{"compound": "InAs/In₀.₁₈₇₅Al₀.₈₁₂₅As₀.₈₁₂₅Sb₀.₁₈₇₅, coherently strained to (001)-oriented ZnTe", "method": "ML-HSE06 + spin-orbit coupling", "remark": "this method failed a lab check", "valence band discontinuity ΔE_v (positive if higher in the first layer) [eV]": 0.08}
{"compound": "tetragonal Na₂CsBiO₄", "space_group": "P4₂/mnm, tetragonal", "system": "neutral vacancy on the O sublattice, in the oxygen-rich limit", "method": "ML-r2SCAN+rVV10", "ΔE_f [eV]": 1.38}
{"compound": "rhombohedral Ag₃ScCl₆", "space_group": "R3̄, rhombohedral", "system": "(101̄4) face", "method": "ML-r2SCAN+rVV10", "γ_surf [J/m²]": 0.31}
{"compound": "monoclinic Ca₂C₃", "space_group": "C2/m, monoclinic", "method": "ML-r2SCAN+rVV10, quasi-harmonic to first order", "direction-averaged linear expansion coefficient α_L(300 K) computed with the r2SCAN functional [ppm/K]": 10.7}
{"compound": "monoclinic Cs₂Cu(SeO₄)₂·4H₂O", "space_group": "P2₁/c, monoclinic", "method": "ML-r²SCAN", "valence-band hole effective mass [mₑ]": 29.5}
{"compound": "TiPt₃/Cd₂SeTe(110) contact", "method": "ML-r²SCAN", "γ_int [J/m²]": 1.02}
{"compound": "Td-MoTe₂/single-layer WSe₂", "method": "ML-r2SCAN+rVV10", "unrelaxed W_sep [J/m²]": 0.27}
{"compound": "cubic KRb₃Na₂Se₅", "space_group": "Ia3̄d, cubic", "method": "ML-r2SCAN+rVV10", "average electron effective mass [mₑ]": 0.42}
{"compound": "Ga(010)/single-layer phosphorene", "method": "ML-r2SCAN+rVV10", "unrelaxed W_sep [J/m²]": 1.14}
{"compound": "tetragonal MgAgSn₃", "space_group": "I4mm, tetragonal", "system": "(001) face", "method": "ML-r2SCAN+rVV10", "γ_surf [J/m²]": 0.55}
{"compound": "cubic Ca₄Al₆O₁₂S", "space_group": "I4̄3m, cubic", "method": "ML-HSE", "high-frequency dielectric constant ε_∞": 2.55}
{"compound": "trigonal Cs₃AcTa₂O₈", "space_group": "P3̄m1, trigonal", "method": "ML-r²SCAN", "remark": "without LO-TO splitting", "highest phonon wavenumber at q = 0 (without LO–TO splitting) [cm-1]": 909}
{"compound": "monoclinic PbTi₃O₇", "space_group": "P2₁/m, monoclinic", "system": "(101) face, from the bulk band edges", "method": "ML-r²SCAN", "valence band maximum below the vacuum level [eV]": 6.25}
{"compound": "monoclinic Cs₂UF₈", "space_group": "C2/m, monoclinic", "method": "ML-r2SCAN+U", "estimated E_gap [eV]": 3.03}
{"compound": "GaAs/InAlAs (In content 50%), coherently strained to (001)-oriented GaAs₀.₆₈₇₅P₀.₃₁₂₅", "method": "ML-HSE06 + spin-orbit coupling", "remark": "this method failed a lab check", "valence band discontinuity ΔE_v (positive if higher in the first layer) [eV]": 0.11}
{"compound": "amorphous SiO₂/HfO₂ with a dipole layer of Pm oxide (10.9×10¹⁴ cations/cm²)", "method": "ML-r²SCAN", "remark": "a learned potential made the glass; this method failed a lab check; the HfO2 is largely crystalline", "V_th shift [V]": -0.546}